Estimated by a model fitted to DFT

{"formula": "TiO2", "sg": "I41/amd", "case": "interstitial Al atoms in charge state +1, anatase", "xc": "ML-predicted r2SCAN", "migration barrier [eV]": 1.4}
{"formula": "SnO", "sg": "P4/nmm", "case": "Fe interstitial with charge +2, tetragonal", "xc": "estimated r2SCAN", "kinetic barrier to long-range diffusion [eV]": 0.62}
{"formula": "InP", "case": "interstitial Cd, q = 0, zinc-blende", "xc": "estimated HSE06", "energy barrier for diffusion (excluding formation) [eV]": 0.87}
{"formula": "ZnO", "case": "interstitial Cu atoms [+2], wurtzite", "xc": "surrogate r2SCAN", "kinetic barrier to long-range diffusion [eV]": 0.53}
{"formula": "Si", "sg": "Fd-3m", "case": "Bi migration by the vacancy mechanism, diamond-cubic, on Si's site, paired with a vacancy of Si, charge -2", "xc": "ML-estimated HSE06", "hopping barrier for long-range diffusion [eV]": 1.78}
{"formula": "SiGe, ordered as zinc blende (the real alloy is random)", "case": "diffusing Nb interstitials in charge state +1", "xc": "ML-estimated r2SCAN", "rate-limiting migration barrier [eV]": 1.83}
{"formula": "Y2O3", "sg": "Ia-3", "case": "migration of interstitial phosphorus, bixbyite, charge -1", "xc": "ML-r2SCAN", "activation energy for migration [eV]": 1.34}
{"formula": "SnO2", "sg": "P42/mnm", "case": "migration of interstitial Br, rutile, charge -1", "xc": "estimated r2SCAN", "migration barrier [eV]": 0.42}
{"formula": "3C-SiC", "case": "0 state of C-site Sn with an adjacent C vacancy", "xc": "ML-predicted r2SCAN", "activation energy for migration [eV]": 6.28}
{"formula": "ZnS", "sg": "F-43m", "case": "As migration by the interstitial mechanism, zinc-blende, charge -1", "xc": "surrogate r2SCAN", "kinetic barrier to long-range diffusion [eV]": 0.81}
{"formula": "BAs", "sg": "F-43m", "case": "Mo_i in the +1 charge state, zinc-blende", "xc": "surrogate r2SCAN", "migration barrier [eV]": 2.56}
{"formula": "LaAlO3", "sg": "R-3c", "case": "Be atom at an interstitial site carrying total charge +2, rhombohedral", "xc": "estimated r2SCAN", "migration barrier [eV]": 1.31}
{"formula": "fluorite CaF2", "case": "interstitial Sn atoms carrying total charge 0", "xc": "estimated r2SCAN", "migration enthalpy [eV]": 0.87}
{"formula": "Al2O3", "sg": "C2/m", "case": "P on the O site paired with a O vacancy in the -1 charge state, θ-phase", "xc": "ML-r2SCAN", "rate-limiting migration barrier [eV]": 4.34}
{"formula": "BeO", "sg": "P63mc", "case": "mobile interstitial In with charge +3, wurtzite", "xc": "surrogate HSE06", "hopping barrier for long-range diffusion [eV]": 1.89}
{"formula": "HfO2", "case": "+3 state of P interstitial, monoclinic", "xc": "surrogate HSE06", "kinetic barrier to long-range diffusion [eV]": 2.61}
{"formula": "GaN", "sg": "P63mc", "case": "Mo_Ga-V_Ga pair [0], wurtzite", "xc": "surrogate HSE06", "energy barrier for diffusion (excluding formation) [eV]": 2.91}
{"formula": "AlN", "sg": "P63mc", "case": "Te_N with a neighbouring V_N in charge state 0, wurtzite", "xc": "ML-estimated r2SCAN", "long-range migration barrier [eV]": 5.2}
{"formula": "orthorhombic NiSi", "case": "Br on the Si site paired with a Si vacancy", "xc": "ML-predicted r2SCAN", "diffusion barrier [eV]": 1.61}
{"formula": "Ge", "case": "Cu_Ge-V_Ge pair carrying total charge 0, diamond-cubic", "xc": "estimated HSE06", "rate-limiting migration barrier [eV]": 0.8}
{"formula": "bixbyite Sc2O3", "case": "Fe_int with charge +3", "xc": "estimated HSE06", "migration enthalpy [eV]": 1.64}
{"formula": "InGaZnO4", "sg": "P2/m", "case": "Nb migration by the interstitial mechanism, ordered crystalline, charge +5", "xc": "ML-r2SCAN", "diffusion barrier [eV]": 1.67}
{"formula": "CdTe", "sg": "F-43m", "case": "migration of interstitial F, zinc-blende, charge -1", "xc": "ML-estimated r2SCAN", "migration barrier [eV]": 0.92}
{"formula": "BN", "case": "+1 state of diffusing Au interstitials, zinc-blende", "xc": "ML-estimated r2SCAN", "rate-limiting migration barrier [eV]": 1.42}